formula  functional  remark  work of separation [J/m²]
ZnGeO₃(0001)/Rh(111) interface  ML-r2SCAN+rVV10  this method failed a lab check  1.43
Fm-3m Cu(111) on Pnnm FeSe2(001)  ML-r2SCAN+rVV10  this method failed a lab check  1.83
Pbcn Mo2C(101) on P-3m1 HfS2(0001), fit 2  ML-r2SCAN+rVV10  this method failed a lab check  1.70
Pnma TiB(001) on Fm-3m CoSi2(111)  ML-r2SCAN+rVV10  this method failed a lab check  3.91
GeSb₂Te₄(0001)/SrF₂(110) interface  ML-r2SCAN+rVV10  this method failed a lab check  0.25
TiN(100)/orthorhombic BiVO₄(010) interface  ML-r2SCAN+rVV10  this method failed a lab check  1.23
Bi₂GeTe₄(0001)/Si(110) interface  ML-r2SCAN+rVV10  this method failed a lab check  0.81
Li(110)/Ti₂AlN(0001) interface  ML-r2SCAN+rVV10  this method failed a lab check  2.12
La₂SiO₅(101̄)/CuAl₂(110) interface  ML-r2SCAN+rVV10  this method failed a lab check  1.23
Fm-3m Rb2O(110) on P4/nmm ThOS(001)  ML-r2SCAN+rVV10  this method failed a lab check  0.60
Ni₂B(110)/Cu₃Sn(001) interface  ML-r2SCAN+rVV10  this method failed a lab check  3.36
BeTe(111)B/BeS(111)B interface, fit 2  ML-r2SCAN+rVV10  this method failed a lab check  1.72
rhombohedral BaTiO₃(112̄0)/NaInSe₂(112̄0) interface, fit 2  ML-r2SCAN+rVV10  this method failed a lab check  0.81
NbO(100)/orthorhombic Pt₂Si(001) interface  ML-r2SCAN+rVV10  this method failed a lab check  3.82
La₄Ti₃O₁₂(0001)/HfSe₂(0001) interface  ML-r2SCAN+rVV10  this method failed a lab check  0.42
Nd₂O₃(0001)/PtSn₂(111) interface  ML-r2SCAN+rVV10  this method failed a lab check  0.71